1L Bi2Se3 contacted by Mo(110) / ML-r2SCAN+rVV10 with HSE06 band edges (remark: this method failed a lab check) / electron injection barrier: -0.48 eV
1L ZrS2 contacted by Mo(111) / ML-r2SCAN+rVV10 with HSE06 band edges (remark: this method failed a lab check) / electron injection barrier: 0.53 eV
monolayer SnSe on HfSiS / ML-r2SCAN+rVV10 with HSE06 band edges (remark: this method failed a lab check) / electron injection barrier: 1.30 eV
monolayer h-BN on CoSi2(110) / ML-r2SCAN+rVV10 with HSE06 band edges (remark: this method failed a lab check) / electron injection barrier: 3.56 eV
monolayer h-BN on As(01-12) / ML-r2SCAN+rVV10 with HSE06 band edges (remark: this method failed a lab check) / electron injection barrier: 3.27 eV
1L HfSe2 contacted by PdTe2 / ML-r2SCAN+rVV10 with HSE06 band edges (remark: this method failed a lab check) / electron injection barrier: 0.27 eV
1L Bi2Te3 contacted by Ta(100) / ML-r2SCAN+rVV10 with HSE06 band edges (remark: this method failed a lab check) / electron injection barrier: -0.54 eV
1L GaS contacted by Ta2Se / ML-r2SCAN+rVV10 with HSE06 band edges (remark: this method failed a lab check) / electron injection barrier: 0.37 eV
1L h-BN contacted by Cd(10-10) / ML-r2SCAN+rVV10 with HSE06 band edges (remark: this method failed a lab check) / electron injection barrier: 2.71 eV
1L h-BN contacted by Pd(110) / ML-r2SCAN+rVV10 with HSE06 band edges (remark: this method failed a lab check) / electron injection barrier: 2.69 eV
monolayer MoS2 on graphite / ML-r2SCAN+rVV10 with HSE06 band edges (remark: this method failed a lab check) / electron injection barrier: 0.37 eV
monolayer ZrS2 on NbC(100) / ML-r2SCAN+rVV10 with HSE06 band edges (remark: this method failed a lab check) / electron injection barrier: 0.31 eV